Estimated by a model fitted to DFT

{"formula": "tetragonal ZrO2(001) deposited on orthorhombic SiS2(010)", "xc": "ML-r2SCAN+rVV10", "W_sep [J m⁻²]": 0.22}
{"formula": "tetragonal Ba2CaWO6(110) deposited on monoclinic AlNbO4(001)", "xc": "ML-r2SCAN+rVV10", "W_sep [J m⁻²]": 1.1}
{"formula": "I41md TaAs(001) on C2/m NbAs2(20-1)", "xc": "ML-r2SCAN+rVV10", "W_sep [J m⁻²]": 3.38}
{"formula": "sulvanite-type Cu3TaTe4(100) deposited on tetragonal InGaAs2(001) [zincblende (100)]", "xc": "ML-r2SCAN+rVV10", "W_sep [J m⁻²]": 0.87}